Values estimated by a neural network for materials that may not exist (not simulated directly):

1. TaSnGeSi glass (atomic ratio Ta:Sn:Ge:Si = 66:8:19:7): ML-DFT-r2SCAN (remark: a learned potential made the glass) static dielectric constant ε0 19
2. amorphous Te22.5Y11.3Ti1.4O64.8: ML-DFT-r2SCAN (remark: a learned potential made the glass) static dielectric constant ε0 17
3. amorphous TaCN (atomic ratio Ta:C:N = 29:63:8, 2.812 g/cc): ML-DFT-r2SCAN (remark: a learned potential made the glass) static dielectric constant ε0 16
4. amorphous Ti11.7Ge9.1La7Ta5.7O66.4: ML-DFT-r2SCAN (remark: a learned potential made the glass) static dielectric constant ε0 18